Estimates for ideal, clean interfaces

formula; functional; remark; result
P3121 Se(10-10)/R-3m B(10-11); estimated r2SCAN+rVV10; -; interface separation energy 2.85 J m⁻²
I4/m Ti4O5(100)/I4/mmm Ba2ZrO4(001); estimated r2SCAN+rVV10; this method failed a lab check: work of separation; interface separation energy 1.57 J m⁻²
Fm-3m Au(111)/P213 CoSi(110); estimated r2SCAN+rVV10; -; interface separation energy 2.43 J m⁻²
I4/mcm W5Si3(101)/I4122 CdAs2(110); estimated r2SCAN+rVV10; this method failed a lab check: work of separation; interface separation energy 1.77 J m⁻²
P63/mmc Ti(0001)/P42/mnm MgF2(110); estimated r2SCAN+rVV10; this method failed a lab check: work of separation; interface separation energy 1.1 J m⁻²
P4/mbm Mo3B2(100)/C2/c Li3TaO4(001); estimated r2SCAN+rVV10; this method failed a lab check: work of separation; interface separation energy 2.02 J m⁻²
Immm RbO(011)/P2/c ScNbO4(110); estimated r2SCAN+rVV10; -; interface separation energy 0.34 J m⁻²
La(111)–rutile-type OsO2(101) interface; estimated r2SCAN+rVV10; this method has passed no lab check, and failed one on pairs that react; work of interfacial separation per unit area 4.38 J m⁻²
Pm-3m Ca3SnO(110)/R-3c AlF3(01-12); estimated r2SCAN+rVV10; -; interface separation energy 0.61 J m⁻²
I4/mmm Tb2O2Te(102)/P-3m1 AgScSe2(10-14); estimated r2SCAN+rVV10; -; interface separation energy 1.01 J m⁻²
Tl(0001)–Si3N4(0001) (β-silicon nitride type) interface; estimated r2SCAN+rVV10; this method failed its lab check; work of interfacial separation per unit area 0.75 J m⁻²
R-3c LaCuO3(01-12) on I4/mmm TiGa3(001); estimated r2SCAN+rVV10; -; interface separation energy 6.76 J m⁻²
P-31c Ti3O(0001)/Fd-3m PrMg2(100); estimated r2SCAN+rVV10; -; interface separation energy 2.72 J m⁻²
P6/mmm YB2(10-11)/Fm-3m Au(110); estimated r2SCAN+rVV10; -; interface separation energy 2.77 J m⁻²
P63/mmc Zr(0001)/I-42d MgGeAs2(110); estimated r2SCAN+rVV10; this method failed a lab check: work of separation; interface separation energy 2.6 J m⁻²
P6422 TaSi2(10-10) on P-3m1 Pr2O2S(01-11); estimated r2SCAN+rVV10; this method failed a lab check: work of separation; interface separation energy 1.54 J m⁻²
Pm-3m PrHg(110)/P-62m TaN(10-11); estimated r2SCAN+rVV10; -; interface separation energy 2.47 J m⁻²
Fm-3m SrO(100)/Cmcm Sr3Sn2O7(100); estimated r2SCAN+rVV10; -; interface separation energy 0.62 J m⁻²
P63/mmc Ti3SiC2(0001)/P63/mmc WB2(0001); estimated r2SCAN+rVV10; -; interface separation energy 7.18 J m⁻²
Fm-3m LaH2(111) on Pm-3m ThRh3(100); estimated r2SCAN+rVV10; -; interface separation energy 3.52 J m⁻²
Immm Ti3B4(001)/F-43m ScAuSn(110); estimated r2SCAN+rVV10; this method failed a lab check: work of separation; interface separation energy 2.63 J m⁻²
Pnma MoGe2(001)/P4/mbm Ta3B2(100); estimated r2SCAN+rVV10; -; interface separation energy 5.75 J m⁻²
Ru(0001) on Ti-ended Ti5Si3(0001) (Mn5Si3 structure); estimated r2SCAN+rVV10; this method has passed no lab check, and failed one on pairs that react; work of interfacial separation per unit area 4.82 J m⁻²
P4/nmm LaOF(100)/Pna21 ZnCl2(110); estimated r2SCAN+rVV10; -; interface separation energy 0.38 J m⁻²